Properties predicted by machine learning for known or invented materials (not calculations).

[ML-r2SCAN+rVV10] ML WS2 supported on PdBi2: work of adhesion W_adh for rigid separation = 0.34 J/m2
[ML-r2SCAN+rVV10] monolayer GaSe on Y(10-10): work of adhesion W_adh for rigid separation = 5.49 J/m2
[ML-r2SCAN+rVV10] ML α-In2Se3 (tetrahedral In down) supported on IrTe2: work of adhesion W_adh for rigid separation = 0.28 J/m2
[ML-r2SCAN+rVV10] monolayer BiOI on Ag(110): work of adhesion W_adh for rigid separation = 0.52 J/m2